Approximate values from a learned model for possibly hypothetical materials (not first-principles results).

ML-r2SCAN shifted to the HSE06 gap run on CaZnGe2O6 (C2/c) finished: direct-transition absorption coefficient α(589 nm) = 0.0 per μm